Machine-learning estimates, not calculations

film of AgScO2 (01-12) on KCl (100) / ML-r2SCAN+rVV10 / separation work: 0.46 J/m2